Machine-learning estimates, not calculations

S on O's site next to interstitial Cr in α-Al2O3 was studied in ML-estimated HSE06 (remark: shallow levels aren't counted), where its +3/+2 thermodynamic level (from VBM) equals 1.76 eV.
Se interstitial carrying total charge -2 in LiTaO3 (rhombohedral) was studied in estimated HSE06, where its activation energy for migration equals 1.12 eV.